Surrogate-model predictions

α-quartz SiO2 (P3221), N on O's site next to P on O's site; ML-estimated hybrid DFT (HSE06); pair binding energy for N_O⁻ + P_O⁻ ⇌ (N_O-P_O)²⁻ (energy released on pairing): -0.53 eV
tetragonal zirconium oxide, diffusion of interstitial lanthanum, 3+ charge state; ML-predicted hybrid DFT (HSE06); migration barrier: 2.5 eV
cubic yttrium(III) oxide, phosphorus substituting for yttrium complexed with a hydrogen interstitial defect; ML-hybrid DFT (HSE06); pair binding energy for neutral pair from neutral constituents (energy released on pairing): 3.01 eV
4H-carborundum, gold substituting for carbon complexed with a sodium interstitial defect; surrogate hybrid DFT (HSE06) (remark: shallow levels aren't counted); (2+/+) level relative to the valence band maximum: 0.45 eV